Estimated by a model fitted to DFT

crystal & symmetry & system & theory & pairing energy (isolated defects minus complex) for (Ti$_{\mathrm{Hf}}$–Zn$_{\mathrm{Hf}}$)$^{3-}$ formed from Ti$_{\mathrm{Hf}}^{-}$ + Zn$_{\mathrm{Hf}}^{2-}$ [eV] \\
\hline
hafnium orthosilicate & I4$_1$/amd, No. 141 & Ti-Zn pair (Ti$_{\mathrm{Hf}}$–Zn$_{\mathrm{Hf}}$) & ML-HSE06 hybrid DFT & -0.49 \\